Estimates, from a fitted model

Columns: ML-estimated bulk modulus [GPa]; ML-estimated highest optical phonon frequency [cm⁻¹]; ML-estimated θ_D [kelvins]; ML-estimated thermal conductivity [W/(m K)]
V5Sn3, 118 300 340 5.7
K(LiSb3)4, 29.5 280 190 4.5
Ca3Mn3H3N8, 66 2200 430 4.2
Cr0.9Mn0.1, 161 330 570 19
Y4GeTe4, 49.0 200 240 1.3
In0.539Nb1.8Ta1.2Te4, 63 270 190 1.3
Sr2MgCu2(IrO4)2, 138 660 350 3.0
GdHg6, 53 140 120 14
Sc2W3O9, 185 780 460 5.6
La3Bi5O12, 64 650 270 1.2
Nb0.04B2Mo0.96, 300 870 770 71
Au0.16Pd0.84Te2, 63 180 210 14
hexagonal Nb3Al0.1078In0.4312Te4 (space group #176), 73 310 220 1.4
Sc0.64Sm7.36Te, 41.9 150 180 2.4
La0.1Eu0.9Pd3B0.32, 130 310 230 17
Ba3La2N4, 57 520 220 1.2